ML-r²SCAN+rVV10 predicts that ZnBeI4 (space group P-4m2) has a shear modulus of 9 GPa.
ML-r²SCAN+rVV10 gives Sc2In2N (space group R-3m) a shear modulus of 47 GPa.
ML-r2SCAN meta-GGA predicts that Zr7MnC6N2 (space group P4/mmm) has a shear modulus of 171 GPa.
ML-r2SCAN meta-GGA gives Li2Mn12Nb5Zn5 (space group Immm) a shear modulus of 58 GPa.